Estimates for ideal, clean interfaces

Q: What does surrogate r2SCAN+rVV10 give for TaAs<sub>2</sub>(20-1)/LiTl(100)?
A: The W<sub>sep</sub> is 1.84 J m⁻².

Q: What does surrogate r2SCAN+rVV10 give for Mo<sub>2</sub>C(111)/La<sub>2</sub>SiO<sub>5</sub>(10-1) (remark: this method failed a lab check: work of separation)?
A: The W<sub>sep</sub> is 1.36 J m⁻².

Q: What does surrogate r2SCAN+rVV10 give for Ni<sub>3</sub>P(110)/BaO(100) (remark: this method failed a lab check: work of separation)?
A: The W<sub>sep</sub> is 1.05 J m⁻².

Task: estimate the surrogate r2SCAN+rVV10 result for WC(10-10)/Ge(100) (remark: this method failed a lab check: work of separation).
Answer: W<sub>sep</sub> 2.96 J m⁻²

Q: What does surrogate r2SCAN+rVV10 give for PdCoO<sub>2</sub>(0001)/ZrSi(001)?
A: The W<sub>sep</sub> is 4.88 J m⁻².

Task: estimate the surrogate r2SCAN+rVV10 result for the Ba(110)–Al-terminated Ti<sub>2</sub>AlC(0001) interface (remark: this method has passed no lab check, and failed one on pairs that react).
Answer: W<sub>sep</sub> 1.49 J m⁻²

Task: estimate the surrogate r2SCAN+rVV10 result for PbS(100)/SrF<sub>2</sub>(111).
Answer: W<sub>sep</sub> 0.31 J m⁻²

Task: estimate the surrogate r2SCAN+rVV10 result for NbB<sub>2</sub>(10-11)/LaInO<sub>3</sub>(001) (remark: this method failed a lab check: work of separation).
Answer: W<sub>sep</sub> 2.06 J m⁻²

Task: estimate the surrogate r2SCAN+rVV10 result for MgBr<sub>2</sub>(0001)/KLaS<sub>2</sub>(0001).
Answer: W<sub>sep</sub> 0.18 J m⁻²

Q: What does surrogate r2SCAN+rVV10 give for Pd<sub>16</sub>S<sub>7</sub>(110)/RbAgO(101) (remark: this method failed a lab check: work of separation)?
A: The W<sub>sep</sub> is 0.69 J m⁻².

Q: What does surrogate r2SCAN+rVV10 give for CaAg(001)/HgCdTe<sub>2</sub>(100) [zincblende (110)] (remark: this method failed a lab check: work of separation)?
A: The W<sub>sep</sub> is 1.58 J m⁻².

Task: estimate the surrogate r2SCAN+rVV10 result for Ta(100)/Rh<sub>2</sub>P(111).
Answer: W<sub>sep</sub> 4.43 J m⁻²